Estimates from a network trained on simulations for materials that may not exist.

- monoclinic AsBiSe3 (space group P21/m, no. 11): ML-r2SCAN + SOC r2SCAN band gap with spin-orbit coupling 0.3 eV